Machine-learning estimates, not calculations

{"compound": "β-Ga2O3", "space_group": "C2/m", "system": "complex of Ti on the Ga site and a Na_i interstitial", "method": "ML-estimated HSE06", "binding energy of the neutral pair [eV]": 0.04}
{"compound": "wurtzite GaN", "system": "Cl_N-Sn_Ga complex", "method": "ML-predicted HSE06", "equilibrium binding energy at mid-gap [eV]": -1.42}